Calculated results with some random noise added

* β-Ga2O3, nearest-neighbor pair of substitutional titanium on the gallium sublattice and hafnium substituting for gallium: approximate HSE06 binding energy for all-neutral constituents -0.05 eV